Surrogate-model predictions for possibly hypothetical materials:

NaSb0.25Nb0.75O3/strontium stannate heterostructure on a (001) PbSn0.75Ti0.25O3 substrate by an ML model of a dielectric-dependent hybrid + SOC (remark: this method failed a lab check) → conduction-band offset (SrSnO3 minus NaNb0.75Sb0.25O3) 0.3 eV
NaSb0.25Nb0.75O3/Ba0.5Ca0.5Zr0.25Hf0.75O3 heterostructure on a (001) PrScO3 substrate by an ML model of a dielectric-dependent hybrid + SOC (remark: this method failed a lab check) → conduction-band offset (Ba0.5Ca0.5Zr0.25Hf0.75O3 minus NaNb0.75Sb0.25O3) 2.2 eV
SrHf0.25Zr0.75O3/LaSc0.75Ga0.25O3 heterostructure on a (001) NdGaO3 substrate by an ML model of a dielectric-dependent hybrid + SOC (remark: this method failed a lab check) → conduction-band offset (LaGa0.25Sc0.75O3 minus SrZr0.75Hf0.25O3) 1.0 eV
calcium zirconate/Ca0.5Ba0.5TiO3 heterostructure on a (001) CaHf0.75Ti0.25O3 substrate by an ML model of a dielectric-dependent hybrid + SOC (remark: this method failed a lab check) → conduction-band offset (Ba0.5Ca0.5TiO3 minus CaZrO3) -2.1 eV
Pb0.5Sr0.5TiO3/NaNb0.75Ta0.25O3 heterostructure on a (001) BaSn0.25Ti0.75O3 substrate by an ML model of a dielectric-dependent hybrid + SOC (remark: this method failed a lab check) → conduction-band offset (NaTa0.25Nb0.75O3 minus Sr0.5Pb0.5TiO3) -0.3 eV
Ba0.5Ca0.5Zr0.75Ge0.25O3/Y0.5La0.5LuO3 heterostructure on a (001) Ba0.5Pb0.5SnO3 substrate by an ML model of a dielectric-dependent hybrid + SOC (remark: this method failed a lab check) → conduction-band offset (La0.5Y0.5LuO3 minus Ba0.5Ca0.5Zr0.75Ge0.25O3) 1.7 eV
sodium antimonate/Na0.5K0.5NbO3 heterostructure on a (001) K0.5Ag0.5TaO3 substrate by an ML model of a dielectric-dependent hybrid + SOC (remark: this method failed a lab check) → conduction-band offset (K0.5Na0.5NbO3 minus NaSbO3) 0.7 eV
Ba0.5Sr0.5Hf0.5Sn0.5O3/PbTiO3 on YAl0.25Lu0.75O3(001) by an ML model of a dielectric-dependent hybrid + SOC (remark: this method failed a lab check) → conduction-band offset (PbTiO3 minus Ba0.5Sr0.5Hf0.5Sn0.5O3) -2.7 eV
CaTiO3/Sr0.5Ca0.5HfO3 on AgTaO3(001) by an ML model of a dielectric-dependent hybrid + SOC (remark: this method failed a lab check) → conduction-band offset (Sr0.5Ca0.5HfO3 minus CaTiO3) 2.2 eV
lead zirconate/PbGe0.5Hf0.5O3 heterostructure on a (001) BaTiO3 substrate by an ML model of a dielectric-dependent hybrid + SOC (remark: this method failed a lab check) → conduction-band offset (PbHf0.5Ge0.5O3 minus PbZrO3) -0.1 eV
β-In0.5Ga1.5O3/β-Al0.5Ga1.5O3 on β-Al0.25Ga1.75O3(001) by an ML model of a dielectric-dependent hybrid + SOC (remark: this method failed a lab check) → conduction-band offset (β-Al0.5Ga1.5O3 minus β-In0.5Ga1.5O3) 0.8 eV
Ba0.5Ca0.5Hf0.25Sn0.75O3/SrSn0.5Zr0.5O3 heterostructure on a (001) K0.5Na0.5NbO3 substrate by an ML model of a dielectric-dependent hybrid + SOC (remark: this method failed a lab check) → conduction-band offset (SrZr0.5Sn0.5O3 minus Ba0.5Ca0.5Hf0.25Sn0.75O3) 1.6 eV
Ba0.5Sr0.5Hf0.5Ti0.5O3/Ca0.5Ba0.5TiO3 heterostructure on a (001) SrTiO3 substrate by an ML model of a dielectric-dependent hybrid + SOC (remark: this method failed a lab check) → conduction-band offset (Ba0.5Ca0.5TiO3 minus Ba0.5Sr0.5Hf0.5Ti0.5O3) -0.7 eV
Sr0.5Ba0.5ZrO3/PbSn0.25Zr0.75O3 heterostructure on a (001) NdScO3 substrate by an ML model of a dielectric-dependent hybrid + SOC (remark: this method failed a lab check) → conduction-band offset (PbZr0.75Sn0.25O3 minus Ba0.5Sr0.5ZrO3) -1.2 eV
NaNb0.75Ta0.25O3/K0.5Na0.5Ta0.5Sb0.5O3 heterostructure on a (001) PbTiO3 substrate by an ML model of a dielectric-dependent hybrid + SOC (remark: this method failed a lab check) → conduction-band offset (K0.5Na0.5Ta0.5Sb0.5O3 minus NaTa0.25Nb0.75O3) 1.3 eV
lanthanum scandate/KSb0.5Nb0.5O3 heterostructure on a (001) NdScO3 substrate by an ML model of a dielectric-dependent hybrid + SOC (remark: this method failed a lab check) → conduction-band offset (KNb0.5Sb0.5O3 minus LaScO3) -2.1 eV